These notes report only estimates from a machine-learned model of what the named methods would give, not calculations or measurements. Some random noise has been added.

Density functional theory with estimated r2SCAN puts the impurity-modified work of separation for Fe(110) deposited over an amount of Cl equivalent to 0.44 ML on Zr-ended ZrB2(0001) (aluminium diboride structure) (remark: not checked against measurements) at about 0.4 J/m2.
Entry for the Ru(0001)/TaN(10-10) (tungsten carbide structure) boundary decorated with S at a dose of 8.3e14 cm^-2 (remark: not checked against measurements): estimated r2SCAN relaxed work of separation (impurity left on the energetically preferred surface) = 0.1 J/m2.
Checked the estimated r2SCAN+rVV10 relaxed separation work (lower of the values for leaving the impurity on the film or on the substrate) for an interface holding Cl at a dose of 2.4e14 cm^-2 between Cr(110) and TaC(110) (rock salt structure) (remark: this method has passed no lab check, and failed one on pairs that react) and got 3.04 J/m².
Estimated incremental interstitial binding energy for a single Si2V defect in Ge with an extra Li atom between lattice sites attached (remark: all defects neutral) (estimated HSE06): about 1.67 eV.
Method: estimated r2SCAN; property: segregation energy (final minus initial energy as the dopant leaves the semiconductor interior for the best interface site); structure: substitutional C placed at the CuAl-on-Si(110) interface (remark: an idealized interface); value: -1.4 eV.
For substitutional Ru in the first coordination shell of the Nb_Si substitutional defect in Si (Fd-3m), the neutral-state binding energy expected from estimated HSE06 is 2.1 eV.
The value we adopt for the estimated r2SCAN+rVV10 work of adhesion (energy per area to part the interface into relaxed surfaces, leaving the impurity where the energy is lower) of the Cr(110)/N-ended Ti3AlN(001) (antiperovskite structure) stack with O at 11.9 atoms per nm² between the layers (remark: this method has passed no lab check, and failed one on pairs that react) is 2.1 J/m².
